film of rhombohedral CuFeO₂(011̄2) on layered antiperovskite Na₄OI₂(001) by ML-r²SCAN+rVV10 (remark: this method failed a lab check) → work of separation (WoS) 0.4 J m-2
film of rhombohedral IrF₃(0001) on trigonal SrZn₂P₂(0001), fit 2 by ML-r²SCAN+rVV10 (remark: this method failed a lab check) → work of separation (WoS) 2.2 J m-2